Surrogate-model predictions

{"compound": "baddeleyite (ZrO2)", "system": "complex of a single W atom replacing Zr and Ge at a site normally held by Zr at nearest-neighbour separation", "method": "ML-estimated HSE06", "stabilization energy of the pair in Ge_Zr(0) + W_Zr(+2) → Ge_Zr–W_Zr(+2) [eV]": 0.47}
{"compound": "zinc-blende ZnTe", "system": "Sb in interstitial configuration carrying total charge +1", "method": "estimated r2SCAN", "hopping barrier for long-range diffusion [eV]": 0.54}
{"compound": "HfZrO4", "space_group": "Pc", "system": "Al on Hf's site next to Ti on Zr's site, an ordered alloy", "method": "ML-predicted HSE06", "binding energy evaluated at the conduction band's bottom [eV]": -0.14}
{"compound": "4H-SiC", "space_group": "P63mc", "system": "scandium replacing a silicon atom next to substitutional zinc on the silicon sublattice", "method": "ML-estimated HSE06", "binding energy (positive if they attract) (Sc_Si(0) + Zn_Si(-1) → Sc_Si–Zn_Si(-1)) [eV]": 0.43}
{"compound": "fluorite CaF2", "system": "complex of O substituting for F and substitutional P on the F sublattice", "method": "ML-HSE06", "remark": "shallow levels aren't counted", "+5/+3 level, VBM-referenced [eV]": 2.5}
{"compound": "LiTaO3", "system": "Te_O with a neighbouring V_O with charge +2, rhombohedral", "method": "surrogate r2SCAN", "hopping barrier for long-range diffusion [eV]": 2.87}
{"compound": "silicon", "system": "B_Si-Ga_Si complex", "method": "ML-predicted HSE06", "binding energy at E_F = the conduction band's bottom [eV]": -0.45}
{"compound": "diamond-cubic Ge", "space_group": "Fd-3m", "system": "extra, interstitial Li atom paired with interstitial Li", "method": "ML-estimated HSE06", "binding energy (positive if they attract) (Li_i(+1) + Li_i(+1) → Li_i–Li_i(+2)) [eV]": -0.24}
{"compound": "hexagonal BN", "system": "Mg_B-P_N pair", "method": "estimated HSE06", "fixed-charge binding energy for Mg_B(-1) + P_N(0) → Mg_B–P_N(-1) [eV]": 0.13}
{"compound": "HfO2", "space_group": "Pca21", "system": "Al replacing a Hf atom next to substitutional Cd on the Hf sublattice", "method": "ML-estimated HSE06", "binding energy (positive if they attract) (Al_Hf(0) + Cd_Hf(0) → Al_Hf–Cd_Hf(0)) [eV]": 1.16}
{"compound": "zinc blende GaSb", "space_group": "F-43m", "system": "complex of B incorporated on the Ga sublattice and an interstitial vanadium atom", "method": "ML-estimated hybrid DFT (HSE06)", "pair binding energy (positive means attraction) for B(Ga)⁰ + vanadium(i)⁰ → (B(Ga)-vanadium(i))⁰ [eV]": 0.2}
{"compound": "α-Al2O3", "space_group": "R-3c", "system": "Li replacing an Al atom next to N substituting for O", "method": "ML-HSE06", "remark": "shallow levels aren't counted", "ε(-1/-2) referenced to the valence band edge [eV]": 2.58}
{"compound": "β-Si3N4", "space_group": "P63/m", "system": "Ga_N-Ta_Si pair", "method": "ML-predicted HSE06", "reaction energy gain for Ga_N(0) + Ta_Si(0) → Ga_N–Ta_Si(0) [eV]": 1.85}
{"compound": "crystalline InGaZnO4, with Ga and Zn ordered in rows", "system": "nearest-neighbor pair of substitutional Ge on the Ga sublattice and Ca substituting for Zn", "method": "surrogate HSE06", "binding energy (positive if they attract) (Ca_Zn(0) + Ge_Ga(+1) → Ca_Zn–Ge_Ga(+1)) [eV]": 0.05}
{"compound": "zircon-type HfSiO4", "system": "boron at a silicon site next to tin replacing a silicon atom", "method": "ML-predicted HSE06", "binding energy of the pair in charge state +1 [eV]": 0.51}
{"compound": "zinc-blende GaAs", "system": "Cr interstitial next to a Cu atom at an interstitial site", "method": "estimated HSE06", "binding energy (positive if they attract) (between neutral defects) [eV]": 0.55}
{"compound": "zinc-blende SiGe", "space_group": "F-43m", "system": "B on the Ge sublattice next to the N-on-Ge substitution, an ordered alloy", "method": "ML-predicted HSE06", "binding energy (positive if they attract) (between neutral defects) [eV]": 0.57}
{"compound": "wurtzite ZnO", "system": "complex of the K_i defect and substitutional Ga on the Zn site at nearest-neighbour separation", "method": "estimated HSE06", "binding energy evaluated at mid-gap [eV]": -0.5}
{"compound": "bulk 2H-WSe2", "system": "first-neighbour pair formed by the Re_W substitutional defect and a single Re atom replacing W", "method": "ML-predicted HSE06", "binding energy (positive if they attract) (Re_W(+1) + Re_W(+1) → Re_W–Re_W(+2)) [eV]": -0.48}
{"compound": "zinc-blende CdTe", "system": "complex of Be replacing a Cd atom and a vacancy on the Te site", "method": "surrogate HSE06", "charge-conserving binding energy for Be_Cd(0) + v_Te(+2) → Be_Cd–v_Te(+2) [eV]": 0.04}
{"compound": "bixbyite Y2O3", "system": "La_Y-Mn_i complex", "method": "ML-HSE06", "energy lowering upon pairing, La_Y(0) + Mn_i(+1) → La_Y–Mn_i(+1) [eV]": 0.15}
{"compound": "diamond", "system": "As substituting for C paired with a Sc_C substitution", "method": "ML-estimated HSE06", "binding energy when E_F lies at the conduction band's bottom [eV]": 0.19}
{"compound": "BAs", "space_group": "F-43m", "system": "interstitial Si diffusion, zinc-blende, charge -2", "method": "surrogate r2SCAN", "migration energy [eV]": 1.53}
{"compound": "ceria (CeO2)", "space_group": "Fm-3m", "system": "W in place of one Ce atom beside substitutional Ti on the Ce sublattice", "method": "estimated HSE06", "energy released by the reaction Ti_Ce(0) + W_Ce(+1) → Ti_Ce–W_Ce(+1) [eV]": 0.4}
{"compound": "α-quartz SiO2", "system": "first-neighbour pair formed by an interstitial Fe atom and substitutional Mg on the Si site", "method": "ML-estimated HSE06", "remark": "shallow levels aren't counted", "depth of the -1/-2 level below the CBM [eV]": 0.86}
{"compound": "cubic In2O3", "system": "W replacing an In atom beside Mo substituting for In", "method": "ML-estimated HSE06", "binding energy of the +4 complex [eV]": -0.9}
{"compound": "ZnS", "space_group": "F-43m", "system": "Be_Zn–V_Zn pair with charge -2, zinc-blende", "method": "ML-predicted r2SCAN", "activation energy for migration [eV]": 1.53}
{"compound": "hexagonal La2O3", "space_group": "P-3m1", "system": "single In atom replacing La in the first coordination shell of an empty La lattice site", "method": "ML-estimated HSE06", "remark": "shallow levels aren't counted", "-3/-5 transition level relative to the CBM (downward) [eV]": 0.31}
{"compound": "BeO", "space_group": "P63mc", "system": "+1 state of interstitial I atoms, wurtzite", "method": "ML-predicted HSE06", "rate-limiting migration barrier [eV]": 1.89}
{"compound": "zircon, ZrSiO4", "system": "C substituting O and migrating via a O vacancy in charge state -2", "method": "surrogate r2SCAN", "migration barrier [eV]": 3.9}
{"compound": "Si2N2O", "system": "diffusing Re interstitials [0], orthorhombic", "method": "ML-estimated r2SCAN", "kinetic barrier to long-range diffusion [eV]": 0.82}
{"compound": "ZrN", "space_group": "Fm-3m", "system": "P(Zr) diffusing via V(Zr), rock-salt", "method": "estimated r2SCAN", "migration barrier [eV]": 3.15}